Within ML-r2SCAN+rVV10, Ru(0001) on GaN(11−20) (wurtzite structure) (remark: this method failed a lab check) is found to have an interface separation energy of 2.46 J/m^2.
Within ML-r2SCAN+rVV10, a film of Al3Sc (111) on MgCO3 (10−14) (remark: this method failed a lab check) is found to have an interface separation energy of 0.46 J/m^2.